β-In$_{0.5}$Ga$_{1.5}$O$_{3}$/β-Ga$_{2}$O$_{3}$ heterojunction, coherently strained to ($\bar{2}$01)-oriented β-In$_{0.25}$Ga$_{1.75}$O$_{3}$
functional: an ML model of a dielectric-dependent hybrid + spin-orbit coupling
remark: this method failed a lab check
valence band step from β-Ga$_{2}$O$_{3}$ to β-In$_{0.5}$Ga$_{1.5}$O$_{3}$: 0.20 eV

FeO$_{2}$ (Cmcm)
functional: ML-r2SCAN meta-GGA
remark: without LO-TO splitting
highest-frequency Γ mode without LO–TO splitting: 766 cm^-1